Estimates, from a fitted model

For each compound: ML-estimated polycrystalline bulk modulus [GPa]; ML-estimated formation enthalpy [eV/atom]
NaIn0.94Fe0.06O2 is 110 -1.90
Pr2Ge1.2Sn0.8O7 is 150 -2.89
VSiO4 is 140 -2.78
NaPd4Sb12 (Im-3, cubic) is 75 -0.31
GdFe0.03Pd2.97B0.44 is 150 -0.79
Mg3Sn0.2985Sb1.194Bi0.4975Te0.01 is 43 -0.43
RhH is 220 0.03
Pr0.95La0.05ScO3 is 170 -3.89
ordered RbI0.5Cl1.5 is 11 -1.53
Pr4SiGe4 is 77 -0.88
Ba0.03Sr0.97N is 48 -0.70
Y0.86Fe0.14O2H is 100 -2.67
MnIr3 is 270 -0.19
ZnAsBr7 is 11 -0.58
NaRu2Si2 is 100 -0.43
CeCoAl5 is 100 -0.47
TbFeSe3 is 66 -1.24
LiHoO2 is 110 -3.24
K2NiCu2O4 is 53 -1.23
FeBiSeO is 67 -0.79
Cs2ZnS2 is 21 -1.30
Cr3Sn is 120 0.03
Fe0.82Ni0.18 is 140 -0.01
Zn0.87Ba0.13O3Os is 190 -1.43